bcc W(110)/ferroelectric orthorhombic ZrO₂(210) Schottky contact
functional: ML-r2SCAN+rVV10 with HSE06 band edges
remark: this method failed a lab check
n-SBH: 1.55 eV

Ni₃Sn₄(100)/Rb₂Te(111) Schottky contact
functional: ML-r2SCAN+rVV10 with HSE06 band edges
remark: this method failed a lab check
n-SBH: 0.59 eV

CuAu(001)/BaO(100) Schottky contact
functional: ML-r2SCAN+rVV10 with HSE06 band edges
remark: this method failed a lab check
n-SBH: 0.48 eV

YIr₂(110)/Li₃Sb(100) Schottky contact, coincidence cell 3
functional: ML-r2SCAN+rVV10 with HSE06 band edges
remark: this method failed a lab check
n-SBH: 0.70 eV